# ML estimates for known or invented materials

| crystal | symmetry | method | RPBE ΔE_ads(*H) [eV] |
|---|---|---|---|
| (-111)-oriented CoNi7Sr8 surface | P-1, #2 | ML-RPBE | -0.6 |